Output of a DFT surrogate for real and hypothetical materials (not first-principles results):

Ga0.1875Al0.8125P/In0.125Al0.5Ga0.375As, (001) orientation, at the in-plane lattice constant of GaAs by ML-HSE06 + SOC (remark: this method failed a lab check) -> conduction-band edge of In0.125Al0.5Ga0.375As above that of Al0.8125Ga0.1875P 0.55 eV
Mg6Sb3As (P21/c) by ML-r²SCAN+rVV10 -> me* 0.31 m_0
Ac7Tl7In2S10O7 (P3m1) by ML-r²SCAN+rVV10 -> me* 0.58 m_0
Be2CdMg2Te5 (C2), N substituting for Te by an ML model of the study of a defect (r²SCAN+rVV10, against HSE06's band edges, with one trapped carrier's self-interaction removed) (remark: further charges may be stable) -> defect formation energy at mid-gap under the most favorable growth conditions 1.96 eV
(001)-oriented AsBa2CdP surface (C2/m) by ML-r2SCAN meta-GGA -> specific surface energy 0.48 J/m^2
FeGeLi2PbRb2S7 (P1) by ML-r2SCAN meta-GGA (remark: without LO-TO splitting) -> ω_max(Γ) 415 cm^-1
interface between a-Al2O3 and SiGe by ML-r²SCAN with hybrid band edges, after melting in r²SCAN (remark: this method failed a lab check) -> conduction-band edge of Al2O3 above that of SiGe 2.07 eV
Zr6Cd15Ni18Ge4Pt2 (P4mm) by ML-revTPSS -> ΔEf -0.30 eV/atom
GaS2SbSe (Cmc21) by ML-HSE06 hybrid DFT -> estimated band gap 2.04 eV
Al (001)/Si-terminated Mo5Si3 (110) (W5Si3 structure) stack by ML-r²SCAN+rVV10 (remark: this method failed a lab check) -> interfacial work of separation 2.50 J/m^2
(010)-oriented CdO4U surface (Pbcm), from the bulk band edges by ML-HSE06 hybrid DFT -> ionization energy 7.41 eV
CoSi2 (110)/PbI2 monolayer by ML-r²SCAN+rVV10 -> unrelaxed interfacial cleavage energy 0.24 J/m^2
(100)-oriented BBaLiS3 surface (P21/c), from the bulk band edges by ML-r2SCAN meta-GGA -> ionization energy 5.29 eV
IrMn2S4 (P4122), Ir on the S site by ML-HSE06 hybrid DFT (remark: further charges may be stable) -> transition level ε(0/-) measured from the VBM 0.92 eV
(010)-oriented FeGa3O6 surface (P-1), from the bulk band edges by ML-r2SCAN meta-GGA -> ionization energy 6.77 eV
In0.0625Ga0.9375As0.6875Sb0.3125/In0.1875Al0.6875Ga0.125As, (110) orientation, at the in-plane lattice constant of InP by ML-HSE06 + SOC (remark: this method failed a lab check) -> conduction-band edge of In0.1875Al0.6875Ga0.125As above that of In0.0625Ga0.9375As0.6875Sb0.3125 0.44 eV
amorphous Zr71Y22Ti7 oxide by ML-r2SCAN meta-GGA (remark: a learned potential made the glass) -> low-frequency dielectric constant 22.9
(01-13)-oriented F6GaInSn surface (P3m1), from the bulk band edges by ML-r2SCAN meta-GGA -> ionization energy 5.98 eV
amorphous Si78Ta22 oxynitride with 33% N by ML-r2SCAN meta-GGA (remark: a learned potential made the glass) -> energy of formation -2.19 eV/atom
GdS3Si (R-3) by ML-r2SCAN meta-GGA -> mean κ_lat at room temperature with no phonon–isotope scattering (r2SCAN phonon BTE) 3.8 W/(m K)
VNi2P3 bilayer by ML-r²SCAN+rVV10 (remark: this method failed a lab check) -> work of adhesion 0.475 J/m^2
glassy zirconium bismuth oxide (Bi/(Zr+Bi) = 0.39) by ML-r²SCAN+rVV10 (remark: a learned potential made the glass) -> dens. 6.78 g/cm3
glassy silicon tantalum titanium oxide (Ta/(Si+Ta+Ti) = 0.21, Ti/(Si+Ta+Ti) = 0.05) by an ML model of a learned potential -> dens. 3.23 g/cm3
a-HfO2–crystalline MgTaN2 interface, with 7 interfacial O atoms per nm² by ML-r2SCAN meta-GGA (remark: a learned potential made the glass) -> work of separation with slabs frozen at the interface geometry 4.70 J/m^2